compound & method & remark & hole barrier from the first layer into the second [eV] \\
\hline
In$_{0.75}$Al$_{0.25}$As/CdS$_{0.6875}$Te$_{0.3125}$ heterojunction, (110) orientation, at the in-plane lattice constant of ZnTe & ML-HSE06 + spin-orbit coupling & this method failed a lab check & 0.55 \\
In$_{0.1875}$Al$_{0.0625}$Ga$_{0.75}$As/In$_{0.3125}$Ga$_{0.6875}$As$_{0.25}$P$_{0.75}$ heterojunction, (001) orientation, at the in-plane lattice constant of GaAs & ML-HSE06 + spin-orbit coupling & this method failed a lab check & 0.35 \\
GaAs$_{0.9375}$P$_{0.0625}$/Hg$_{0.125}$Mg$_{0.875}$S heterojunction, (110) orientation, at the in-plane lattice constant of AlP & ML-HSE06 + spin-orbit coupling & this method failed a lab check & 2.16 \\
In$_{0.9375}$Ga$_{0.0625}$As$_{0.25}$P$_{0.75}$/In$_{0.4375}$Ga$_{0.5625}$As heterojunction, (001) orientation, at the in-plane lattice constant of InP & ML-HSE06 + spin-orbit coupling & this method failed a lab check & -0.31 \\
In$_{0.0625}$Al$_{0.625}$Ga$_{0.3125}$N/In$_{0.1875}$Ga$_{0.8125}$N heterojunction, (0001) orientation, at the in-plane lattice constant of Al$_{0.25}$Ga$_{0.75}$N & ML-HSE06 + spin-orbit coupling & this method failed a lab check & -0.61 \\
Si0.375Ge0.625/Si0.75Ge0.25 on Si(110) & ML-HSE06 + spin-orbit coupling & this method failed a lab check & 0.41 \\
Si$_{0.625}$Ge$_{0.3125}$Sn$_{0.0625}$/Si$_{0.71875}$Ge$_{0.28125}$ heterojunction, (110) orientation, at the in-plane lattice constant of Si$_{0.5}$Ge$_{0.5}$ & ML-HSE06 + spin-orbit coupling & this method failed a lab check & 0.18 \\
CdS$_{0.3125}$Te$_{0.6875}$/Zn$_{0.1875}$Mg$_{0.8125}$Te heterojunction, (110) orientation, at the in-plane lattice constant of CdTe & ML-HSE06 + spin-orbit coupling & this method failed a lab check & 0.37 \\